Rough figures, taken from calculations and perturbed at random.

The approximate HSE06 number for the association energy for n-type limit, EF = Ec (positive = bound) of a vacancy on the O sublattice adjacent to a Nb-on-Ti substitution in tetragonal STO (remark: sensitive to the host's soft mode; the perfect host can distort, which the reference lacks) is -0.6 eV.
According to approximate r2SCAN, the formation energy of a vacancy for the Pd–vacancy pair moving on the Ta sublattice in bcc tantalum metal equals about 3.14 eV.
For a system consisting of Ru migration by the interstitial mechanism in BN (F-43m, zinc-blende, charge +2), the approximate r2SCAN barrier to long-range migration in three dimensions is 3.6 eV.
With the approximate r2SCAN+rVV10 functional, the energy per unit area to separate the interface into unrelaxed slabs for single-layer InSe in contact with NbC(100) works out to 0.45 J/m2.
In approximate r2SCAN, the relative energy of the most stable configuration found at 3.85 Å separation (q = -1, closest pair set to zero) associated with the vacancy adjacent to B on a lattice site in Si (silicon) is -0.12 eV.
Next is a Σ11(113) grain boundary in Rh with B for its tight atom, where approximate r2SCAN (Ansatz, on a learned potential's structure, mesh ang: 32) puts the segregation energy normalized by the number of defects at about -0.27 eV.
Going by approximate r2SCAN+rVV10 with HSE06 band edges, the valence band offset ΔEv (positive if lower in PbTiO3) for a Pa-3 RuS2(100)/P4mm PbTiO3(100) junction should be -0.30 eV.
In the approximate r2SCAN description of a Zr-on-Sc substitution adjacent to an Al-on-Sc substitution in cubic scandia, the association energy for (Al_Sc-Zr_Sc)^-1 from Al_Sc^0 + Zr_Sc^-1 (positive = bound) is about 0.01 eV.
The work per unit area to separate the interface without relaxation that approximate r2SCAN assigns to the amorphous Al2O3–largely disordered SrTi interface, with 7 O/nm² at the interface (remark: a learned potential made the glass) is 3.27 J/m2.
The approximate r2SCAN with HSE06 band edges prediction for the electron injection barrier of the ScIn3–AlN(0001) interface (remark: this method failed its lab check) is 2.45 eV.
Density functional theory with approximate HSE06 puts the association energy for neutral defects (positive = bound) for C at an interstitial site adjacent to Ge on a lattice site in Si (silicon) at 0.04 eV.
